Estimates, from a fitted model

# ML-estimated lattice parameter a [angstroms]; ML-estimated enthalpy of formation ΔH_f [eV/at.]; ML-estimated Debye temperature Θ_D [K]; ML-estimated H_V [GPa]; ML-estimated Young's modulus [GPa]
hexagonal perovskite Ba₃ZnIr₂O₉ = 5.79 -2.01 302 7.2 110
P6₃/mmc PrZnGe = 4.27 -0.75 320 3.44 126
P63mc Cd0.92Pd0.08S = 4.50 -0.70 212 1.35 46.6
Fm3̄m Ba₂NbCoO₆ = 7.9 -2.79 465 10.7 223
P63/mmc W0.9Ir0.1B2 = 3.10 -0.36 611 21.9 519
I4/mmm PrZn₂Ge₂ = 4.26 -0.52 298 3.22 97
P6̄2m Ho₃Al₂SnFe₃ = 7.4 -0.45 297 6.1 126
P321 GeSnTeO₆ = 5.51 -1.61 353 6.4 103
Fm3̄m Cs₂KInF₆ = 9.5 -3.01 237 1.29 43.3
P6/mmm YMn₆GaAl₅ = 6.7 -0.33 491 7.6 185
R3̄m Ce₀.₈₈Ho₀.₁₂ = 6.00 -0.09 134 0.340 34.7
I4₁/a NaSiO₄F₃ = 6.8 -1.92 319 2.23 31.9
P3̄m1 BaMg₂As₂ = 4.52 -1.09 317 4.09 84
I4̄3m Mg₁₁Hg₂ = 8.6 -0.10 293 1.59 57
P3̄1c CuPdTeO₆ = 4.84 -0.78 380 7.1 135
P3 Eu3NdWO9 = 9.1 -3.28 374 8.2 167
P3₁21 SrAlPO₅ = 7.6 -3.25 539 6.8 136
I41/amd GeMoO4 = 6.3 -1.97 593 13.1 254
R3c Er₄Cu₆W₉O₃₆ = 6.9 -2.27 326 6.0 104
Fm3̄m Y₀.₅₇Ir₀.₄₃ = 9.0 -0.73 209 4.44 91
I4̄ ZnAg₂GeTe₄ = 6.24 -0.21 177 1.80 45.1
P4/nmm CaFeSn = 4.51 -0.35 273 3.49 81
R3̄ SrAuF₆ = 6.8 -2.24 204 1.83 34.9
Im-3m Li0.97Ga0.03 = 5.57 -0.02 298 0.114 9.3
P4/mmm FePPt₅ = 3.88 -0.33 247 3.74 205
F-43m Mn3Cr8Ir3 = 5.50 -0.13 425 7.4 247
P6₃/mmc LaV₀.₂Cr₀.₈Ge₃ = 7.2 -0.54 272 5.3 130
P4₂/m PtCuCl₂O = 7.8 -0.64 195 2.45 45.0
R32 HoFe₃As₄O₁₂ = 9.6 -1.82 374 4.46 88
I4₁32 La₃PtCl₃ = 11.7 -2.05 194 2.45 51
I4/mmm BaMgGa = 5.05 -0.35 205 2.07 39.2
Fm-3m Ti7Ta3C7N3 = 4.00 -1.21 738 29.3 492